Rough figures, taken from calculations and perturbed at random

α-Al2O3, F on O's site next to a vacancy of Al by approximate HSE06 (remark: v_Al can rearrange into a lower defect) → binding energy of the neutral pair 8.24 eV